compound; space group; case; theory; remark; result
β-Al0.25In0.5Ga1.25O3/β-Al0.75In0.5Ga0.75O3 on β-AlIn0.25Ga0.75O3(001); -; -; an ML model of a dielectric-dependent hybrid + spin-orbit coupling; this method failed a lab check; valence band offset of β-Al0.25In0.5Ga1.25O3 with respect to β-Al0.75In0.5Ga0.75O3 0.08 eV
CoSn13Si17P; Pm; -; ML-hybrid DFT (HSE06); -; estimated band gap 0.00 eV
LaHfAlSi; Amm2; -; ML-DFT (r2SCAN); -; modulus of rigidity (G) 57 GPa
MnOsPtAl; P2/m; -; ML-DFT (r2SCAN); -; formation enthalpy -0.56 eV atom⁻¹
NbTcTe4 (2L); -; -; ML-r2SCAN+rVV10; this method failed a lab check; separation work 0.348 J/m^2
Pnma Cr3C2(001) on Pmn21 Cu3PSe4(010); -; -; ML-r2SCAN+rVV10 with HSE06 band edges; this method failed a lab check; Schottky barrier height for electrons 0.52 eV
Rh(110)/Al(110) junction; -; -; ML-r2SCAN+rVV10; this method failed a lab check; interface separation energy 5.48 J/m^2
cubic CdS(110)/Si(111) junction, coincidence cell 2; -; -; ML-r2SCAN+rVV10; this method failed a lab check; interface separation energy 1.67 J/m^2
NiSn2Te3; P2_1/m; nickel–tin anti-site defect pair, charge: 0; ML-r2SCAN+rVV10; -; formation energy of a close antisite pair 1.70 eV
SiHf on amorphous HfO2; -; -; ML-DFT (r2SCAN); a learned potential made the glass; unrelaxed work of separation 2.48 J/m^2
a-Hf-Sn-O (cation ratio Hf:Sn = 50:50); -; -; ML-r2SCAN with HSE06's shift; "a learned potential made the glass; this method failed a lab check"; estimated E_g (Tauc) 3.63 eV
CrCoIrGe; F-43m; -; ML-DFT (r2SCAN); -; bulk modulus 227 GPa
RaSb4O9; P2/c; (100) surface plane; ML-r2SCAN+U; -; VBM depth below vacuum 5.66 eV
LaRh(111)/Na3Sb(0001) contact; -; -; ML-r2SCAN+rVV10 with HSE06 band edges; this method failed a lab check; Schottky barrier height for electrons -0.30 eV
monolayer GaTe on CoSi2(110); -; -; ML-r2SCAN+rVV10 with HSE06 band edges; this method failed a lab check; Schottky barrier height for electrons 0.64 eV
Al0.5625Ga0.4375As0.1875P0.8125/Ge heterojunction on a (001) Ge substrate; -; -; ML-HSE06 + spin-orbit coupling; this method failed a lab check; conduction band offset of Ge with respect to Al0.5625Ga0.4375As0.1875P0.8125 0.17 eV
SiW3; Pm-3n; (321) surface plane; ML-DFT (r2SCAN); -; E_surf 3.04 J/m^2
a-AlYON (27.6 at.% Al, 16.9 at.% Y, 33.3 at.% O and 22.2 at.% N); -; -; ML-DFT (r2SCAN); a learned potential made the glass; estimated bandgap energy with band tails included 2.94 eV
RbHo2Cu3S5; Cmcm; -; ML-hybrid DFT (HSE06); 4f levels left out; estimated band gap 2.43 eV
In0.9375Al0.0625As0.875Sb0.125/In0.6875Ga0.3125As0.3125P0.6875 heterojunction on a (110) GaSb substrate; -; -; ML-HSE06 + spin-orbit coupling; this method failed a lab check; valence band offset of In0.9375Al0.0625As0.875Sb0.125 with respect to In0.6875Ga0.3125As0.3125P0.6875 0.16 eV
Ag7Sn7As2Pd10Ru; Pmmn; (001) surface plane; ML-DFT (r2SCAN); -; E_surf 0.72 J/m^2
In0.5625Ga0.4375As0.1875P0.8125/GaAs on In0.5625Al0.4375P(001); -; -; ML-HSE06 + spin-orbit coupling; this method failed a lab check; conduction band offset of GaAs with respect to In0.5625Ga0.4375As0.1875P0.8125 -0.05 eV
CuAu3(110)/MgF2(101) contact; -; -; ML-r2SCAN+rVV10 with HSE06 band edges; this method failed a lab check; Schottky barrier height for electrons 3.47 eV
Cr3C2(001)/AlAs(110) junction, coincidence cell 2; -; -; ML-r2SCAN+rVV10; this method failed a lab check; interface separation energy 2.44 J/m^2